Estimates for ideal, clean interfaces

| compound | theory | remark | result |
|---|---|---|---|
| Pm-3m LaSn3(110) on P4/nmm NdOCl(001) | estimated r2SCAN+rVV10 | this method failed a lab check: work of separation | work of separation per unit area 0.46 J/m^2 |
| film of Pbam PbZrO3(100) on Fm-3m GeTe(110) | estimated r2SCAN+rVV10 | - | work of separation per unit area 0.55 J/m^2 |
| film of Pnma Nb2C(100) on Pnma MoGe2(001) | estimated r2SCAN+rVV10 | - | work of separation per unit area 3.67 J/m^2 |
| film of P-3m1 Ge2As2Te5(0001) on Fm-3m Cs2SnCl6(111) | estimated r2SCAN+rVV10 | - | work of separation per unit area 0.23 J/m^2 |
| film of Im-3m Fe(111) on P-3m1 CaZn2As2(0001) | estimated r2SCAN+rVV10 | this method failed a lab check: work of separation | work of separation per unit area 2.55 J/m^2 |
| P6322 Ni3N(0001) on P6/mmm ZrB2(10-11) | estimated r2SCAN+rVV10 | - | work of separation per unit area 4.46 J/m^2 |
| film of Pm-3m CsCl(110) on R-3m Ca2PI(10-14) | estimated r2SCAN+rVV10 | - | work of separation per unit area 0.43 J/m^2 |
| P63/mmc Er(0001) on P63/mmc Re(0001) | estimated r2SCAN+rVV10 | - | work of separation per unit area 3.99 J/m^2 |
| film of P63/mmc Ru(10-10) on Pm-3m YPt3(100) | estimated r2SCAN+rVV10 | - | work of separation per unit area 4.58 J/m^2 |
| R-3m NaErS2(0001) on P42/mnm TiO2(110) | estimated r2SCAN+rVV10 | - | work of separation per unit area 0.48 J/m^2 |
| I4/mmm TiAl3(101) on Pm-3m PrHg(111) | estimated r2SCAN+rVV10 | - | work of separation per unit area 2.47 J/m^2 |
| film of Fm-3m Ir2P(111) on Pnma TcP3(100) | estimated r2SCAN+rVV10 | this method failed a lab check: work of separation | work of separation per unit area 2.92 J/m^2 |
| film of R-3c Ni3C(11-23) on I4/mcm CoSn2(101) | estimated r2SCAN+rVV10 | - | work of separation per unit area 2.98 J/m^2 |
| film of P63/mmc Tl(0001) on Pnma Co2Si(100) | estimated r2SCAN+rVV10 | - | work of separation per unit area 2.22 J/m^2 |
| P4/mmm FePt(001) on R-3m MgB9N(10-11) | estimated r2SCAN+rVV10 | this method failed a lab check: work of separation | work of separation per unit area 3.86 J/m^2 |
| film of R-3m Al4C3(0001) on R-3m MgAl2Se4(0001) | estimated r2SCAN+rVV10 | - | work of separation per unit area 0.31 J/m^2 |
| film of Fd-3m LaPt2(111) on P63/m Ti3Se4(10-10) | estimated r2SCAN+rVV10 | - | work of separation per unit area 2.18 J/m^2 |
| Cmcm BaPd(111) on Pnnm FeSe2(001) | estimated r2SCAN+rVV10 | this method failed a lab check: work of separation | work of separation per unit area 1.4 J/m^2 |
| film of Pmmn CuTe(001) on P4/mmm CuAu(001) | estimated r2SCAN+rVV10 | - | work of separation per unit area 1.45 J/m^2 |
| film of I4/mmm VNi3(101) on I4/mmm Ba2PbO4(001) | estimated r2SCAN+rVV10 | this method failed a lab check: work of separation | work of separation per unit area 3.18 J/m^2 |
| film of Pm-3m TmAu(110) on Fm-3m RbBr(100) | estimated r2SCAN+rVV10 | this method failed a lab check: work of separation | work of separation per unit area 0.49 J/m^2 |
| Pm-3m TmAu(110) on P63/mmc Zr2InN(0001) | estimated r2SCAN+rVV10 | - | work of separation per unit area 2.95 J/m^2 |
| film of I4/mcm Fe2B(101) on Immm K2PtS2(011) | estimated r2SCAN+rVV10 | this method failed a lab check: work of separation | work of separation per unit area 0.67 J/m^2 |
| film of Ir(111) on TiSi(110) | estimated r2SCAN+rVV10 | this method has passed no lab check, and failed one on pairs that react | interface separation energy 4.27 J/m^2 |
| film of P63/mmc Os(10-10) on P6/mmm LaZn5(11-21) | estimated r2SCAN+rVV10 | - | work of separation per unit area 3.77 J/m^2 |
| film of Pm-3m Ti3AlC(111) on R-3c Ga2O3(0001) | estimated r2SCAN+rVV10 | this method failed a lab check: work of separation | work of separation per unit area 2.64 J/m^2 |
| Fm-3m CdF2(111) on P-3m1 Ag2BaS2(0001) | estimated r2SCAN+rVV10 | - | work of separation per unit area 0.48 J/m^2 |
| P63mc BeO(10-10) on Fm-3m PbSe(110) | estimated r2SCAN+rVV10 | - | work of separation per unit area 0.51 J/m^2 |
| film of P63mc ZnO(0001)A on R-3m NaScO2(0001) | estimated r2SCAN+rVV10 | - | work of separation per unit area 1.58 J/m^2 |
| film of Pm-3m Sc3InN(100) on Fm-3m HgPo(100) | estimated r2SCAN+rVV10 | - | work of separation per unit area 2.86 J/m^2 |
| Bi(0001) on Si-ended CoSi(111) (FeSi structure) | estimated r2SCAN+rVV10 | this method has passed no lab check, and failed one on pairs that react | interface separation energy 1.44 J/m^2 |
| P6/mmm VB2(10-12) on F-43m TaRuSb(110) | estimated r2SCAN+rVV10 | this method failed a lab check: work of separation | work of separation per unit area 3.9 J/m^2 |